Surrogate-model predictions

formula & functional & work of separation [J/m²] \\
\hline
titanium carbide (100) [Fm-3m] on a ruthenium aluminide (100) [Pm-3m] substrate & ML-r2SCAN+rVV10 & 5.54 \\
Fm-3m Pb(110) on I4/mmm Y2BiO2(103) & ML-r2SCAN+rVV10 & 0.73 \\